For AgAuV2: ML-estimated transverse sound speed ≈ 2.24 km s⁻¹